## YCuS₂ (space group P4̄2₁m, tetragonal)
ML-HSEsol results
high-frequency dielectric constant: 6.69

## Te₃SO₈ (space group P1̄, triclinic)
ML-r2SCAN results
high-frequency dielectric constant: 4.24